Machine-learning estimates, not calculations

- CoAl (110)/Sr-terminated orthorhombic perovskite-structured SrZrO3 (010) interface: surrogate r2SCAN+rVV10 (remark: this method failed a lab check: a work of adhesion's change between two substrates) work of separation 0.96 J/m²
- hexagonal Sr (10-11) with a CsCl-type LiTl (111) overlayer: surrogate r2SCAN+rVV10 work of separation 1.45 J/m²
- TiSi2-type RuAl2 (111) with a bcc Nb (110) overlayer: surrogate r2SCAN+rVV10 (remark: this method failed a lab check: work of separation) work of separation 3.14 J/m²
- Fm-3m ThGe(100) on Im-3m Li(111): surrogate r2SCAN+rVV10 work of separation 1.38 J/m²
- orthorhombic Pt2Ge3 (001) with a body-centered tetragonal In (101) overlayer: surrogate r2SCAN+rVV10 work of separation 1.64 J/m²
- cubic GaSb (111)A with a hexagonal Na3P (0001) overlayer: surrogate r2SCAN+rVV10 work of separation 0.79 J/m²
- half-Heusler HoNiSb (110) with a half-Heusler YPtSb (100) overlayer: surrogate r2SCAN+rVV10 work of separation 1.84 J/m²
- rhombohedral RbSmO2 (0001) with a cubic Pd3Sn (111) overlayer: surrogate r2SCAN+rVV10 (remark: this method failed a lab check: work of separation) work of separation 0.49 J/m²
- Sc (0001)/Ti-terminated orthorhombic perovskite-structured CaTiO3 (010) interface: surrogate r2SCAN+rVV10 (remark: this method failed a lab check: a work of adhesion's change between two substrates) work of separation 2.92 J/m²
- La (001)/CrB-structured YSi (111) interface: surrogate r2SCAN+rVV10 (remark: this method has passed no lab check, and failed one on pairs that react) work of separation 1.75 J/m²
- cubic PbS (110) with an orthorhombic BaI2 (101) overlayer: surrogate r2SCAN+rVV10 work of separation 0.37 J/m²
- tetragonal Sr3Ti2O7 (001) with a C15 YPt2 (110) overlayer: surrogate r2SCAN+rVV10 (remark: this method failed a lab check: work of separation) work of separation 1.7 J/m²
- orthorhombic NiSi (011) with a fcc Pt (100) overlayer: surrogate r2SCAN+rVV10 work of separation 4.52 J/m²
- Al (001)/scheelite-structured BaWO4 (001) interface: surrogate r2SCAN+rVV10 (remark: this method failed a lab check: a work of adhesion's change between two substrates) work of separation 0.64 J/m²
- tetragonal Ba2CaWO6 (110) with a D03 Fe3Al (110) overlayer: surrogate r2SCAN+rVV10 (remark: this method failed a lab check: work of separation) work of separation 1.6 J/m²
- rhombohedral Ba2BiSbO6 (11-20) with an orthorhombic SrH2 (011) overlayer: surrogate r2SCAN+rVV10 work of separation 1.58 J/m²
- tetragonal Zr2Ni (110) with a cubic ThN (100) overlayer: surrogate r2SCAN+rVV10 work of separation 2.43 J/m²
- fcc Au (111) with an anti-ThCr2Si2-type Gd2BiO2 (103) overlayer: surrogate r2SCAN+rVV10 work of separation 1.24 J/m²
- cubic LuMg (110) with a C15 YNi2 (110) overlayer: surrogate r2SCAN+rVV10 work of separation 3.21 J/m²
- γ′-Cu3Al (021) with an orthorhombic Ru4Si3 (001) overlayer: surrogate r2SCAN+rVV10 work of separation 3.95 J/m²
- orthorhombic BaSi2O5 (100) with a cubic ZrN (100) overlayer: surrogate r2SCAN+rVV10 (remark: this method failed a lab check: work of separation) work of separation 0.52 J/m²
- rhombohedral NaTmS2 (10-14) with a cubic TaC (100) overlayer: surrogate r2SCAN+rVV10 (remark: this method failed a lab check: work of separation) work of separation 0.81 J/m²
- hexagonal Ru (10-10) with a TiSi2 (010) (Fddd) overlayer: surrogate r2SCAN+rVV10 work of separation 5.28 J/m²
- fcc Rh (110) with a tetragonal Y2BiO2 (103) overlayer: surrogate r2SCAN+rVV10 work of separation 2.37 J/m²
- Cu (001)/C40-structured TaSi2 (11−21) interface: surrogate r2SCAN+rVV10 (remark: this method has passed no lab check, and failed one on pairs that react) work of separation 3.18 J/m²
- orthorhombic AlInN2 (110) [wurtzite (10-10)] with a rhombohedral MoS2 (0001) overlayer: surrogate r2SCAN+rVV10 work of separation 0.65 J/m²
- SiO2 (110) (I-42d) with a tetragonal Ta2Ni (211) overlayer: surrogate r2SCAN+rVV10 (remark: this method failed a lab check: work of separation) work of separation 2.94 J/m²
- 1T-PdTe2 (0001) with a hexagonal Zr5Al3C (0001) overlayer: surrogate r2SCAN+rVV10 work of separation 2.54 J/m²
- orthorhombic YCuS2 (100) with an orthorhombic CuTe (001) overlayer: surrogate r2SCAN+rVV10 (remark: this method failed a lab check: work of separation) work of separation 0.34 J/m²
- orthorhombic InSbS3 (001) with a cubic SrO (100) overlayer: surrogate r2SCAN+rVV10 work of separation 0.46 J/m²
- orthorhombic TlF3 (101) with a fcc Co (110) overlayer: surrogate r2SCAN+rVV10 (remark: this method failed a lab check: work of separation) work of separation 2.75 J/m²
- Ta (110)/scheelite-structured SrMoO4 (112) interface: surrogate r2SCAN+rVV10 (remark: this method failed a lab check: a work of adhesion's change between two substrates) work of separation 1.9 J/m²